Estimates, from a fitted model

# ML-estimated forbidden gap [eV]; ML-estimated shear modulus [GPa]; ML-estimated bulk modulus [GPa]; ML-estimated characteristic Debye temperature [kelvins]
Cd$_{0.99}$Mg$_{0.01}$P$_{2}$ = 2.1, 27.2, 55, 302
Rb3GdDy3HO7 = 5.0, 44.1, 85, 327
AgBO$_{6}$Zr$_{2}$ = 3.8, 57, 147, 426
Rb$_{0.95}$Al$_{0.05}$SbS$_{2}$ = 2.1, 8.6, 16.7, 161
Cr2SiEuSe6 = 1.2, 25.2, 49.6, 236
La$_{0.25}$Ga$_{0.75}$CoSe$_{3}$ = 0.78, 29.4, 56, 254
AgGa$_{3}$Te$_{5}$ = 1.2, 18.9, 37.5, 194
TlInS1.84Te0.16 = 2.3, 15.4, 32.0, 169
BaScAgSe3 = 1.7, 27.8, 51, 227
Al0.64In0.091Tl0.039Ga0.23N [P63mc] = 3.9, 106, 184, 684
CeO$_{8}$Se$_{2}$V = 2.6, 34.4, 54, 345
Ga$_{1.45}$Fe$_{0.55}$O$_{3}$ = 2.7, 84, 206, 589
Cs$_{8}$GeS$_{6}$ = 2.8, 6.7, 16.9, 130
NRb = 1.4, 8.2, 16.7, 168
Ca$_{2}$I$_{2}$Nd$_{2}$O$_{7}$Sb$_{2}$ = 2.9, 25.3, 53, 256
Li$_{2}$Ge$_{0.92}$Te$_{0.08}$WO$_{6}$ = 3.9, 52, 97, 444
NaGeAs [P63mc] = 0.9, 23.0, 38.6, 284
CaPNO2 = 5.8, 53, 91, 553
GeTe$_{3}$ = 0.64, 13.2, 24.5, 161
AsC$_{2}$Ce [Pnma] = 1.4, 55, 101, 343
MgSc2Se0.2S3.8 = 2.9, 27.8, 79, 366
Hf0.5Ta0.5NO = 2.1, 120, 237, 465
Al4MgSe7 = 3.5, 19.8, 41.8, 256
Al$_{2}$Ru$_{0.92}$Cd$_{0.08}$ = 0.42, 97, 168, 503